{"compound": "orthorhombic Li6Hf2ZrTa3N7", "space_group": "C222", "system": "neutral V_N defect, under nitrogen-rich conditions", "method": "ML-DFT (r2SCAN)", "defect formation energy [eV]": 4.43}
{"compound": "(100) tetragonal YAgAl3 surface", "space_group": "I4mm", "method": "ML-DFT (r2SCAN)", "surface energy per unit area [J m-2]": 1.22}
{"compound": "(01-12) trigonal La3Sb2S surface", "space_group": "P-3m1", "method": "ML-DFT (r2SCAN)", "work function [eV]": 3.08}
{"compound": "amorphous SiO2–HfO2 dielectric stack incorporating a layer of Ge–Zr–O with cation fractions of 75% Ge and 25% Zr", "method": "ML-DFT (r2SCAN)", "remark": "a learned potential made the glass; this method failed a lab check; the HfO2 is largely crystalline", "Vth shift [V]": -0.076}
{"compound": "non-crystalline La0.79Zr0.21O1.6", "method": "ML-r2SCAN+rVV10", "remark": "a learned potential made the glass", "ΔEf [eV/atom]": -3.70}
{"compound": "orthorhombic Sr2YMoWN6", "space_group": "Ama2", "method": "ML-DFT (r2SCAN)", "static dielectric constant ε0": 17.1}
{"compound": "SrSnO3/LaScO3 on SrSnO3(001)", "method": "an ML model of a dielectric-dependent hybrid+SOC", "remark": "this method failed a lab check", "valence band offset of the first layer with respect to the second layer [eV]": -0.64}
{"compound": "Ni alloyed with V (T = 650 K)", "method": "ML-DFT (r2SCAN)", "Gibbs free energy of grain boundary segregation [eV]": -0.19}
{"compound": "(111) tetragonal YNiRu2C surface", "space_group": "P4/mmm", "method": "ML-DFT (r2SCAN)", "surface energy per unit area [J m-2]": 2.13}
{"compound": "amorphous SiO2–HfO2 dielectric stack incorporating a layer of Lu–V–O with cation fractions of 50% Lu and 50% V", "method": "ML-DFT (r2SCAN)", "remark": "a learned potential made the glass; this method failed a lab check; the HfO2 is largely crystalline", "Vth shift [V]": -0.120}
{"compound": "(110) tetragonal Be7Cd8SnSi16P32 surface", "space_group": "I-4", "method": "ML-DFT (r2SCAN)", "surface energy per unit area [J m-2]": 0.84}
{"compound": "orthorhombic VMg", "space_group": "Cmmm", "system": "neutral v_V defect, under vanadium-rich conditions", "method": "ML-DFT (r2SCAN)", "defect formation energy [eV]": 1.68}
{"compound": "HfO2/Co3Hf interface", "method": "ML-DFT (r2SCAN)", "remark": "a learned potential made the glass; this method failed a lab check", "effective workfunction Φ_eff [eV]": 3.89}
{"compound": "Nb3WCl8 (2L)", "method": "ML-r2SCAN+rVV10", "remark": "this method failed a lab check", "ideal work of separation [J m-2]": 0.246}
{"compound": "cubic Cs2NaScF6", "space_group": "Fm-3m", "system": "F_i defect", "method": "ML-r2SCAN with HSE06 band edges", "remark": "further charges may be stable", "transition level ε(0/−) measured from the VBM [eV]": 3.09}
{"compound": "In0.1875Ga0.8125As0.5P0.5/InAlP (In content 62.5%) heterostructure grown on GaAs(001)", "method": "ML-HSE06+SOC", "remark": "this method failed a lab check", "conduction band offset of the second layer with respect to the first layer [eV]": 0.19}